Values estimated by a neural network for real and hypothetical materials (not calculations):

Within ML-DFT-r2SCAN, amorphous Ta55Ti33Bi12 oxide (remark: a learned potential made the glass) is found to have a static dielectric constant of 23.4.
Within ML-r²SCAN with HSE06 band edges, a Pd-for-Sc substitution in La3ScO6 (R-3) (at the defect's most favorable μ limit) (remark: further charges may be stable) is found to have a formation energy for EF in the middle of the band gap of 0.81 eV.